| formula | symmetry | theory | bulk modulus [GPa] |
|---|---|---|---|
| HfNbZnFe3C | P1, triclinic | ML-r2SCAN meta-GGA | 162 |
| NaGeSi2As3 | Pnma, orthorhombic | ML-r2SCAN+rVV10 | 27.6 |
| Nb7PO20 | P63/mmc | ML-DFT (PBEsol) | 163 |
| HfZnGa2 | P4/mmm, tetragonal | ML-r2SCAN meta-GGA | 116 |
| Mn3Ru3Sn2Ge | P-62m | ML-r2SCAN meta-GGA | 149 |
| ScTaRu2 | P4/mmm, tetragonal | ML-r2SCAN meta-GGA | 211 |
| SrMgPt3Au5 | P2/m, monoclinic | ML-r2SCAN meta-GGA | 130 |
| Fe2TcNi2Cu | P-3m1, trigonal | ML-r2SCAN meta-GGA | 200 |